At the ML-r2SCAN on a learned potential's paths level, W$_{i}$ migration in WMoIn$_{6}$N$_{10}$ (space group Aem2) (ion charge: 1, path: the easiest) shows an E$_{m}$ of 1.67 eV.
At the ML-HSE06 on a learned potential's paths level, V$_{O}$ migration in Bi$_{2}$GeO$_{5}$ (space group C2/c) (ion charge: 2, path: the easiest) shows an E$_{m}$ of 0.52 eV.